Surrogate-model predictions

Compound; Symmetry; System; Method; Remark; Result
HfZrO4; Pc; single Cu interstitial directly beside substitutional B on the Zr site, an ordered alloy; ML-HSE06; -; binding energy with pair and constituents neutral 5.24 eV
2H-MoS2; -; single Mo vacancy with the Zr-on-Mo substitution as its nearest neighbour; ML-HSE06; shallow levels aren't counted; thermodynamic charge transition level (0/-1) from the valence band 0.02 eV
monoclinic HfO2; -; vacancy of Hf next to interstitial N; ML-HSE06; -; binding energy (positive if they attract) (v_Hf(-4) + N_i(-1) → v_Hf–N_i(-5)) -0.01 eV
zinc-blende GaP; -; W on Ga moving with a neighbouring V_Ga in the 0 charge state; ML-estimated HSE06; -; kinetic barrier to long-range diffusion 2.44 eV
wurtzite GaN; -; nearest-neighbor pair of a nickel interstitial and an I_N substitution; surrogate HSE06; -; binding energy (positive if they attract) (between neutral defects) 0.33 eV
InGaZnO4; P2/m; single W atom replacing Zn paired with a single W atom replacing Zn at nearest-neighbour distance, an ordered alloy; ML-HSE06; -; binding energy in the neutral charge state 0.29 eV
β-Ga2O3; C2/m; Zr on Ga's site next to interstitial N; ML-predicted HSE06; -; energy gain upon Zr_Ga(+1) + N_i(0) → Zr_Ga–N_i(+1) 0.18 eV
4H-SiC; -; mobile interstitial He [+2]; ML-HSE06; -; long-range migration barrier 2.17 eV
zinc-blende GaSb; -; V_Sb-Ni_i complex; estimated HSE06; -; binding energy when E_F lies at mid-gap 0.78 eV
monoclinic ZrO2; -; interstitial W atom in charge state +1; ML-HSE06; -; kinetic barrier to long-range diffusion 2.98 eV
bulk hexagonal BN; -; extra, interstitial F atom paired with a H interstitial; estimated HSE06; -; binding energy of the pair in charge state 0 2.54 eV
Al2O3; C2/m; interstitial Ru diffusion, θ-phase, charge 0; ML-predicted r2SCAN; -; diffusion barrier 0.66 eV
α-quartz SiO2; -; nearest-neighbor pair of substitutional Hf on the Si sublattice and Ba substituting for Si; ML-estimated HSE06; -; neutral binding energy 1.18 eV
zinc-blende GaAs; F-43m; complex of substitutional Cu on the Ga site and the Fe-on-Ga substitution at nearest-neighbour separation; ML-predicted HSE06; shallow levels aren't counted; transition level for -2/-3 relative to the VBM 1.09 eV
InP; F-43m; K migration by the interstitial mechanism, zinc-blende, charge +1; ML-predicted r2SCAN; -; hopping barrier for long-range diffusion 1.19 eV
LaAlO3; R-3c; migration of interstitial sulfur, rhombohedral, charge +2; ML-predicted r2SCAN; -; migration barrier 1.45 eV
orthorhombic NiSi; -; Ga on Si moving with a neighbouring V_Si; ML-r2SCAN; -; migration enthalpy 1.69 eV
wurtzite AlN; -; C in place of one N atom paired with W in place of one Al atom; ML-HSE06; -; binding energy of the neutral pair 3.7 eV
silicon; -; S on the Si sublattice in the first coordination shell of Cr at an interstitial site; ML-estimated HSE06; -; binding energy for S_Si(0) + Cr_i(+1) → S_Si–Cr_i(+1) 1.23 eV
zinc-blende ZnSe; F-43m; Mg replacing a Zn atom next to the Zn vacancy; ML-HSE06; -; binding energy for all-neutral constituents 0.23 eV
bixbyite Sc2O3; -; Nb on the Sc sublattice with substitutional La on the Sc site as its nearest neighbour; surrogate HSE06; -; E_B (neutral) 0.23 eV
zinc-blende CdTe; -; Ca_Cd-Te_Cd complex; ML-estimated HSE06; -; binding energy with the Fermi level at the valence band's top 0.11 eV
SnO2; -; Mo interstitial, q = +6, rutile; ML-r2SCAN; -; rate-limiting migration barrier 1.31 eV
germanium; -; In_Ge-Si_Ge pair; ML-estimated HSE06; -; charge-neutral pair binding energy 0 eV